Calculated results with some random noise added

Calculations on Zr_La-Ge_La in hexagonal lanthanum oxide (P-3m1) with approximate HSE06 (remark: Ge_La–Zr_La(0) has rearranged away from the named sites; the host may rearrange around Ge_La–Zr_La(0)) yield a transition level ε(0/2+) measured from the VBM of 3.72 eV.
With approximate HSE06, we obtain for diffusion of interstitial gold in HfO2 (hafnium oxide) (P2_1/c) (monoclinic, +3 charge state) a 3D migration energy barrier Em of 3.86 eV.
With approximate HSE06, we obtain for F on O's site next to Si on Sc's site in cubic Sc2O3 (Ia-3) an association energy (> 0 is attractive) for n-type limit, EF = Ec of 0.98 eV.
With approximate HSE06, we obtain for V_Ga-Zn_Ga in InGaZnO4 (IGZO) (P2/m) (alloy in an ordered configuration) (remark: the host may rearrange around Zn_Ga–v_Ga(-1); the host may rearrange around v_Ga(0); v_Ga can rearrange into a lower defect) an association energy (> 0 is attractive) for (Zn_Ga–V_Ga)^{-} formed from Zn_Ga^{-} + V_Ga^{0} of 0.1 eV.
Calculations on V_Si-Ti_Si in 4H-silicon carbide with approximate HSE06 (remark: Ti_Si–v_Si(0) can rearrange into a lower defect; Ti_Si–v_Si can rearrange into a lower defect; v_Si can rearrange into a lower defect) yield an association energy (> 0 is attractive) for neutral defects of -0.31 eV.
Calculations on Al_Ge-Al_Ge in diamond-cubic germanium (Fd-3m) with approximate HSE06 yield a transition level ε(2-/-) measured from the VBM of 0.26 eV.
Calculations on Sn_Ga-Ge_Ga in β-gallium oxide (C2/m) with approximate HSE06 yield an association energy (> 0 is attractive) for EF = Ev + Eg/2 of -0.5 eV.
Calculations on diffusion of interstitial iron in GeO2 (germanium dioxide) (P4_2/mnm) (rutile, +3 charge state, unpaired electrons: 1) with approximate r²SCAN (remark: By the program's test, r2SCAN's top is a crossing of two electronic states, and not a smooth saddle; If the spin changes on the way, to 3 unpaired electrons, the barrier in r2SCAN in the smaller cell could be as low as 1.03 eV; If the spin changes on the way, to 5 unpaired electrons, the barrier in r2SCAN could be as low as 0.42 eV; In HSE06 the form with 5 unpaired electrons is 0.19 eV lower, and its own barrier is 0.32 eV) yield a migration energy along [0 0 1] of 1.45 eV.
With approximate HSE06, we obtain for Sc_Hf-Ga_Hf in ordered Hf0.5Zr0.5O2 (Pc) (alloy in an ordered configuration) (remark: the host may rearrange around Ga_Hf–Sc_Hf(+1); a lower state of Ga_Hf–Sc_Hf(+1) may be missing; the host may rearrange around Ga_Hf–Sc_Hf(0)) a transition level ε(0/+) measured from the VBM of 1.35 eV.
Calculations on V_Al-Ca_Al in alpha-alumina with approximate HSE06 (remark: Ca_Al–v_Al can rearrange into a lower defect) yield a transition level ε(3-/2-) measured from the VBM of 2.29 eV.
Calculations on Ti_Hf-N_O in zircon-type hafnium silicate with approximate HSE06 (remark: N_O–Ti_Hf(+4) may not be converged; the host may rearrange around N_O–Ti_Hf(+4)) yield a transition level ε(3+/4+) measured from the VBM of 1.26 eV.
With approximate HSE06, we obtain for Li_Al-Ca_Al in wurtzite aluminum nitride (remark: the host may rearrange around Ca_Al–Li_Al(+2); the host may rearrange around Ca_Al–Li_Al(+1)) a transition level ε(+/2+) measured from the VBM of 0.18 eV.
With approximate r²SCAN, we obtain for arsenic-vacancy-assisted migration of arsenic-site phosphorus in AlAs (aluminum arsenide) (F-43m) (zinc-blende, -1 charge state) a 3D migration energy barrier Em of 2.92 eV.
Calculations on S_O-Cl_O in wurtzite zinc oxide with approximate HSE06 yield an association energy (> 0 is attractive) for (Cl_O–S_O)^{+} formed from Cl_O^{+} + S_O^{0} of -0.03 eV.
Calculations on a vacancy of La next to a vacancy of O in rhombohedral LaAlO3 (R-3c) with approximate HSE06 yield a transition level ε(2-/-) measured from the VBM of 3.95 eV.
Calculations on Ga migration by the interstitial mechanism in Y2O3 (Ia-3) (bixbyite, charge +1) with approximate r²SCAN yield a 3D migration energy barrier Em of 0.75 eV.
Calculations on O_i-V_Si in zinc-blende Si0.5Ge0.5 (alloy in an ordered configuration) with approximate HSE06 (remark: v_Si–O_i(0) can rearrange into a lower defect) yield an association energy (> 0 is attractive) for neutral defects of 1.25 eV.
With approximate HSE06, we obtain for diffusion of interstitial sulfur in GaAs (gallium arsenide) (F-43m) (zinc-blende, neutral) a 3D migration energy barrier Em of 0.51 eV.
With approximate HSE06, we obtain for W_In-Al_In in bixbyite indium oxide an association energy (> 0 is attractive) for neutral defects of 0.17 eV.
With approximate HSE06, we obtain for As on Si's site next to interstitial F in diamond cubic Si (Fd-3m) an association energy (> 0 is attractive) for neutral defects of 1.54 eV.
With approximate HSE06, we obtain for S on N's site next to a vacancy of Ga in wurtzite GaN (P63mc) (remark: S_N–v_Ga can rearrange into a lower defect) an association energy (> 0 is attractive) for (S_N–V_Ga)^{-} formed from S_N^{+} + V_Ga^{2-} of 2.55 eV.
With approximate HSE06, we obtain for Hf_Si-As_Si in α-quartz silica (P3_221) an association energy (> 0 is attractive) for neutral defects of 0.31 eV.
Calculations on diffusion of interstitial palladium in WS2 (tungsten disulfide) (P6_3/mmc) (bulk 2H, neutral) with approximate r²SCAN yield an Em in the (0 0 1) plane of 0.55 eV.
Calculations on H_i-V_Zr in monoclinic zirconia with approximate HSE06 (remark: the host may rearrange around v_Zr–H_i(0); the host may rearrange around v_Zr(-1); v_Zr can rearrange into a lower defect) yield an association energy (> 0 is attractive) for (V_Zr–H_i)^{0} formed from V_Zr^{-} + H_i^{+} of 1.7 eV.